Neural-network predictions for real and hypothetical materials (not first-principles results)

* β-(AlxGa1−x)2O3 (x = 0.25)–β-AlxIn1−xGaO3 (x = 0.5) heterointerface, (001) orientation, at the in-plane lattice constant of β-Al0.5In0.25Ga1.25O3: an ML model of a dielectric-dependent hybrid with spin–orbit coupling (remark: this method failed a lab check) hole barrier from the first layer into the second -0.17 eV
* CaV2O4 in Cccm, No. 66: ML-r2SCAN+U predicted band gap 1.26 eV
* RbCoBr3 in Pnma, No. 62, Co vacancy, optimal growth conditions for forming the defect: ML-r2SCAN+rVV10 with HSE06 band edges (remark: further charges may be stable) formation energy with Fermi level in mid gap 0.68 eV
* Ba5RhAg2O in Cmc2_1, No. 36: ML-DFT-r2SCAN phonon-limited resistivity at 300 K 108 μΩ cm
* Zr3Au on amorphous HfO2: ML-DFT-r2SCAN (remark: a learned potential made the glass; this method failed a lab check) effective work function 3.52 eV
* InxAl1−xP (x = 0.3125)–AlAs1−xPx (x = 0.6875) heterointerface, (001) orientation, at the in-plane lattice constant of InP: ML-HSE06 with spin–orbit coupling (remark: this method failed a lab check) electron barrier from the first layer into the second -0.14 eV
* (001) Ca4SnTe5 surface in C2/m, No. 12: ML-DFT-r2SCAN ionization energy 4.93 eV
* Hg0.5625Cd0.3125Mg0.125S0.375Se0.625–Al0.3125Ga0.6875As0.6875P0.3125 heterointerface, (001) orientation, at the in-plane lattice constant of InP: ML-HSE06 with spin–orbit coupling (remark: this method failed a lab check) hole barrier from the first layer into the second -0.50 eV
* gallium(III) phosphate in Cc, No. 9: ML-DFT-r2SCAN bulk modulus 23.5 GPa
* cubic PbS(100) covered by monoclinic Lu2WO6(100): ML-r2SCAN+rVV10 (remark: this method failed a lab check) work of separation 0.79 J/m²
* PdGaSe3 in C2/m, No. 12: ML-DFT-HSE06 predicted band gap 0.37 eV
* TaTl3Te4 in I-43m, No. 217: ML-DFT-HSE06 predicted band gap 2.01 eV
* R-3m RbSmO2(10-14) on Fd-3m MgSc2S4(110), fit 2: ML-r2SCAN+rVV10 with HSE06 band edges (remark: 4f levels left out) valence offset (film less substrate) 0.25 eV
* Sb31NiO32Se16 in P4mm, (110) surface: ML-DFT-r2SCAN surface energy 0.33 J/m²
* YZrS in P4/nmm: ML-r2SCAN+rVV10 bulk modulus 96 GPa
* (510) HfTa2Nb2Zn12Os2 surface in C2/m, No. 12: ML-DFT-r2SCAN surface energy 1.90 J/m²